Estimated by a model fitted to DFT

We ran surrogate HSE on a Sb–vacancy defect pair (Sb<sub>B</sub>–v<sub>N</sub>) in c-boron nitride and found that its complex binding energy (neutral defects, energy released on pairing) is 6.38 eV. We ran ML-estimated HSE on a Ga–P defect pair (Ga<sub>Sc</sub>–P<sub>Sc</sub>) in C-type scandium sesquioxide (remark: shallow levels aren't counted) and found that its (2+/0) defect level above the top of the valence band is 3.91 eV. We ran surrogate HSE on a Cd–Y defect pair (Cd<sub>Al</sub>–Y<sub>Al</sub>) in w-aluminium nitride and found that its complex binding energy ((Cd<sub>Al</sub>–Y<sub>Al</sub>)<sup>•</sup> formed from Cd<sub>Al</sub><sup>•</sup> + Y<sub>Al</sub><sup>×</sup>, energy released on pairing) is 0.14 eV. When Se migration by the interstitial mechanism in HfSiO4 [I41/amd] (zircon-type, charge +2) is calculated with surrogate r²SCAN, the migration barrier is 1.19 eV. We ran ML-estimated HSE on As on In's site next to Mo on In's site in zinc-blende InP [F-43m] (remark: shallow levels aren't counted) and found that its (3+/2+) defect level above the top of the valence band is 0.33 eV. When a Ge–Mn defect pair (Ge<sub>Sn</sub>–Mn<sub>i</sub>) in rutile tin(IV) oxide is calculated with ML-HSE, the complex binding energy ((Ge<sub>Sn</sub>–Mn<sub>i</sub>)<sup>••</sup> formed from Ge<sub>Sn</sub><sup>×</sup> + Mn<sub>i</sub><sup>••</sup>, energy released on pairing) is 0.45 eV. When an In–O defect pair (In<sub>Zr</sub>–O<sub>i</sub>) in HfZrO<sub>4</sub> (hafnium zirconate) [Pc] (an ordered alloy) is calculated with ML-estimated HSE (remark: shallow levels aren't counted), the (+/-) defect level above the top of the valence band is 1.21 eV. When Al on Hf's site next to Re on Hf's site in HfO2 [Pca21] is calculated with ML-estimated HSE, the complex binding energy (neutral defects, energy released on pairing) is 3.19 eV. When Al on C's site next to interstitial Na in C [Fd-3m] is calculated with ML-estimated HSE (remark: shallow levels aren't counted), the (+/0) defect level above the top of the valence band is 0.4 eV. We ran ML-estimated HSE on Ba on Zr's site next to Cu on Zr's site in monoclinic ZrO2 [P21/c] (remark: shallow levels aren't counted) and found that its (4-/5-) defect level above the top of the valence band is 3.58 eV. We ran ML-predicted HSE on a Ga–Mg defect pair (Ga<sub>Ge</sub>–Mg<sub>Ge</sub>) in rutile germanium(IV) oxide [P4<sub>2</sub>/mnm] and found that its complex binding energy ((Ga<sub>Ge</sub>–Mg<sub>Ge</sub>)′ formed from Ga<sub>Ge</sub>′ + Mg<sub>Ge</sub><sup>×</sup>, energy released on pairing) is 0.34 eV. When As diffusing interstitially in SiC (carborundum) [P6<sub>3</sub>mc] (4H, singly positive) is calculated with ML-estimated HSE, the migration barrier is 2.37 eV. We ran ML-estimated HSE on a C–Cl defect pair (C<sub>O</sub>–Cl<sub>i</sub>) in tetragonal strontium titanium trioxide [I4/mcm] (remark: shallow levels aren't counted) and found that its (-/3-) defect level above the top of the valence band is 2.99 eV. When Ba on Ga's site next to Mo on Ga's site in wurtzite GaN [P63mc] is calculated with ML-estimated HSE, the complex binding energy ((Ba<sub>Ga</sub>–Mo<sub>Ga</sub>)′ formed from Ba<sub>Ga</sub>′ + Mo<sub>Ga</sub><sup>×</sup>, energy released on pairing) is 0.24 eV. We ran estimated HSE on a vacancy of Ga next to interstitial Na in zinc-blende GaAs [F-43m] and found that its complex binding energy (E<sub>F</sub> at midgap, energy released on pairing) is 1.53 eV. We ran ML-predicted HSE on a Ge–N defect pair (Ge<sub>La</sub>–N<sub>O</sub>) in hexagonal lanthanum sesquioxide (remark: shallow levels aren't counted) and found that its (4+/3+) defect level above the top of the valence band is 1.74 eV. When Li on Zn's site next to P on Zn's site in wurtzite ZnO [P63mc] is calculated with ML-HSE (remark: shallow levels aren't counted), the (2+/0) defect level above the top of the valence band is 2.19 eV. When a Mn–vacancy defect pair (Mn<sub>Ca</sub>–v<sub>Ca</sub>) in alpha-calcium difluoride is calculated with estimated HSE (remark: shallow levels aren't counted), the (0/-) defect level above the top of the valence band is 2.38 eV. When a Be–C defect pair (Be<sub>Si</sub>–C<sub>Si</sub>) in α-quartz silicon(IV) oxide [P3<sub>2</sub>21] is calculated with ML-estimated HSE, the complex binding energy (neutral defects, energy released on pairing) is 1.17 eV. When Ba migration by the vacancy mechanism in TiN [Fm-3m] (rock-salt, on Ti's site, paired with a vacancy of Ti) is calculated with estimated r²SCAN, the migration barrier is 3.92 eV. When a nitrogen divacancy (v<sub>N</sub>–v<sub>N</sub>) in Si<sub>2</sub>N<sub>2</sub>O (disilicon dinitride oxide) [Cmc2<sub>1</sub>] is calculated with ML-estimated HSE, the complex binding energy ((v<sub>N</sub>–v<sub>N</sub>)<sup>•</sup> formed from v<sub>N</sub><sup>×</sup> + v<sub>N</sub><sup>•</sup>, energy released on pairing) is 0.82 eV. We ran ML-estimated HSE on Nb on W's site next to Ti on W's site in 2H-WS2 [P63/mmc] and found that its complex binding energy ((Nb<sub>W</sub>–Ti<sub>W</sub>)′′′ formed from Nb<sub>W</sub>′ + Ti<sub>W</sub>′′, energy released on pairing) is -1.2 eV. We ran ML-estimated HSE on a Sb–Cr defect pair (Sb<sub>Zn</sub>–Cr<sub>i</sub>) in zinc-blende ZnS [F-43m] and found that its complex binding energy ((Sb<sub>Zn</sub>–Cr<sub>i</sub>)<sup>×</sup> formed from Sb<sub>Zn</sub><sup>×</sup> + Cr<sub>i</sub><sup>×</sup>, energy released on pairing) is 0.84 eV. When a K–H defect pair (K<sub>Si</sub>–H<sub>i</sub>) in zinc-blende SiGe [F-43m] (an ordered alloy) is calculated with surrogate HSE (remark: shallow levels aren't counted), the (0/-) defect level above the top of the valence band is 0.64 eV. When a Ge–Ni defect pair (Ge<sub>Y</sub>–Ni<sub>Y</sub>) in cubic yttrium sesquioxide [Ia-3] is calculated with ML-HSE, the complex binding energy ((Ge<sub>Y</sub>–Ni<sub>Y</sub>)′′′′ formed from Ge<sub>Y</sub>′′ + Ni<sub>Y</sub>′′, energy released on pairing) is -0.01 eV. When a Si–H defect pair (Si<sub>Zn</sub>–H<sub>i</sub>) in ZnTe (zinc telluride) [F-43m] is calculated with surrogate HSE (remark: shallow levels aren't counted), the (3+/+) defect level above the top of the valence band is 0.17 eV. When the Mn–vacancy pair moving on the C sublattice in TaC (tantalum carbide) [Fm3̄m] (rock-salt) is calculated with surrogate r²SCAN, the migration barrier is 4.13 eV. We ran ML-predicted HSE on an I–S defect pair (I<sub>N</sub>–S<sub>N</sub>) in β-trisilicon tetranitride and found that its complex binding energy ((I<sub>N</sub>–S<sub>N</sub>)′ formed from I<sub>N</sub><sup>×</sup> + S<sub>N</sub>′, energy released on pairing) is 0.78 eV. When a Cl–Mg defect pair (Cl<sub>S</sub>–Mg<sub>Mo</sub>) in molybdenite (moly disulfide) [P6<sub>3</sub>/mmc] is calculated with estimated HSE (remark: shallow levels aren't counted), the (0/-) defect level above the top of the valence band is 0.2 eV. When a Ta–Zr defect pair (Ta<sub>Be</sub>–Zr<sub>Be</sub>) in wurtzite beryllium monoxide is calculated with surrogate HSE (remark: shallow levels aren't counted), the (3-/4-) defect level above the top of the valence band is 9.44 eV. When Ta on Si's site next to interstitial F in diamond cubic Si [Fd-3m] is calculated with ML-estimated HSE, the complex binding energy (neutral defects, energy released on pairing) is 1.75 eV. We ran surrogate r²SCAN on Al migration by the vacancy mechanism in NiSi2 [Fm-3m] (fluorite-type, on Si's site, paired with a vacancy of Si) and found that its migration barrier is 1.75 eV.